At the ML-r2SCAN+rVV10 level, Hf2WTe2 (hafnium tungsten telluride) (space group I4/mmm) shows a bulk modulus B0 of 60 GPa.

According to ML-DFT-r2SCAN, amorphous Zr61Se39 oxide (remark: a learned potential made the glass) has a static dielectric constant of 15.6.